| compound | space group | case | theory | result |
|---|---|---|---|---|
| ZnScNi | #63 | neutral $\mathrm{V_{Ni}}$ defect, Ni-rich growth conditions | ML-DFT-r2SCAN | formation energy 1.31 eV |
| MoS$_2$Br$_2$ | #4 | - | ML-r2SCAN+rVV10 | hole mass 3.3 m_e |